{"compound": "orthorhombic Cu12PdPtRh10", "space_group": "Pmc2_1", "method": "ML-r²SCAN", "plasma energy [eV]": 3.89}
{"compound": "orthorhombic ordered DyGa1.5Al2.5", "space_group": "Ibam", "method": "ML-r²SCAN", "plasma energy [eV]": 4.34}
{"compound": "orthorhombic Ca7LaPd2", "space_group": "Ibam", "method": "ML-r²SCAN", "plasma energy [eV]": 2.03}
{"compound": "FeRh5Cu4", "space_group": "P4/mmm", "method": "ML-r²SCAN", "plasma energy [eV]": 5.25}
{"compound": "trigonal BaAu2Ga2Sn", "space_group": "P-3m1", "method": "ML-r²SCAN", "plasma energy [eV]": 5.25}
{"compound": "tetragonal MgPdTe2", "space_group": "P4/mmm", "method": "ML-r2SCAN+rVV10", "plasma energy [eV]": 3.38}
{"compound": "Mg2Pt5Ga", "space_group": "Pbam", "method": "ML-r²SCAN", "plasma energy [eV]": 3.78}
{"compound": "monoclinic Y2Pd2Ge", "space_group": "C2/c", "method": "ML-r²SCAN", "plasma energy [eV]": 2.09}
{"compound": "Sr2La2AlGe3Pd15", "space_group": "I-42m", "method": "ML-r²SCAN", "plasma energy [eV]": 2.95}
{"compound": "hexagonal DyGaAl", "space_group": "P6_3/mmc", "method": "ML-r²SCAN", "r2SCAN plasma frequency [eV]": 4.68}
{"compound": "monoclinic Mn2Al3Ni12Bi5Au18", "space_group": "P2/m", "method": "ML-r²SCAN", "plasma energy [eV]": 3.70}
{"compound": "orthorhombic HfV2Cu", "space_group": "Immm", "method": "ML-r²SCAN", "plasma energy [eV]": 3.10}
{"compound": "orthorhombic AlWSi", "space_group": "Pnma", "method": "ML-r²SCAN", "plasma energy [eV]": 3.69}
{"compound": "orthorhombic La2CuRu3", "space_group": "Fmmm", "method": "ML-r²SCAN", "plasma energy [eV]": 3.18}
{"compound": "trigonal Ni15ZnSi24", "space_group": "P3m1", "method": "ML-r²SCAN", "plasma energy [eV]": 5.20}
{"compound": "Cs3Pm4As6Pd2", "space_group": "Aem2", "method": "ML-r²SCAN", "plasma energy [eV]": 1.93}
{"compound": "tetragonal Sc3PdCo2", "space_group": "P4mm", "method": "ML-r²SCAN", "plasma energy [eV]": 4.21}
{"compound": "ScCu2Ge3Ir4Rh", "space_group": "C2/m", "method": "ML-r²SCAN", "plasma energy [eV]": 3.56}
{"compound": "tetragonal Zr4Ni3P8", "space_group": "P-4m2", "method": "ML-r²SCAN", "plasma energy [eV]": 3.84}
{"compound": "Ta9NbSeS3", "space_group": "P4mm", "method": "ML-r2SCAN+rVV10", "plasma energy [eV]": 3.40}
{"compound": "tetragonal Ti2Ni2Rh2GaAl", "space_group": "P-4m2", "method": "ML-r²SCAN", "plasma energy [eV]": 2.36}
{"compound": "monoclinic Y6AsP2Se3", "space_group": "C2/m", "method": "ML-r²SCAN", "plasma energy [eV]": 4.08}
{"compound": "HfPdAu4", "space_group": "C2/m", "method": "ML-r²SCAN", "plasma energy [eV]": 4.46}
{"compound": "rhombohedral Ca2YAl9", "space_group": "R-3m", "method": "ML-r²SCAN", "plasma energy [eV]": 4.14}
{"compound": "monoclinic ScSiBi4", "space_group": "P2/c", "method": "ML-r2SCAN+rVV10", "plasma energy [eV]": 3.66}
{"compound": "RhAg3", "space_group": "R-3m", "method": "ML-r²SCAN", "plasma energy [eV]": 6.13}
{"compound": "Rh3In2Sn", "space_group": "P-3m1", "method": "ML-r²SCAN", "plasma energy [eV]": 5.03}
{"compound": "tetragonal Ti2WZn", "space_group": "P4/mmm", "method": "ML-r²SCAN", "plasma energy [eV]": 4.53}
{"compound": "hexagonal Ba10Sc5Al5NiRh", "space_group": "P-6m2", "method": "ML-r²SCAN", "plasma energy [eV]": 1.53}
{"compound": "monoclinic La2Y4Co7Ge4Ir2", "space_group": "C2/m", "method": "ML-r²SCAN", "plasma energy [eV]": 1.82}
{"compound": "Ba4Cd6CuSn3Pd", "space_group": "I4/mmm", "method": "ML-r²SCAN", "plasma energy [eV]": 2.84}
{"compound": "rhombohedral Ca4Cr2Ag", "space_group": "R-3m", "method": "ML-r²SCAN", "plasma energy [eV]": 2.35}